Approximate values from a learned model (not calculations)

Task: estimate the ML-r2SCAN+rVV10 result for non-crystalline Ga38Sb16Te46 (remark: a learned potential made the glass).
Answer: mass density 5.53 g cm⁻³